Estimates for ideal, clean interfaces

Ti$_2$O(10$\bar{1}$0)/AgAlTe$_2$(101) interface / ML-r2SCAN+rVV10 (remark: this method failed a lab check: work of separation) / work of separation: 2.46 J/m²